Q: What does ML-r²SCAN give for the (102) face of Ba<sub>3</sub>As<sub>2</sub> (P4<sub>3</sub>2<sub>1</sub>2) (from the bulk band edges)?
A: The ionization potential is 2.7 eV.